Estimated by a model fitted to DFT

Na at a site normally held by Al and C at a site normally held by Al side by side in α-Al2O3 was studied in ML-predicted HSE06 (remark: shallow levels aren't counted), where its transition level above valence band (-3/-5) equals 6.76 eV.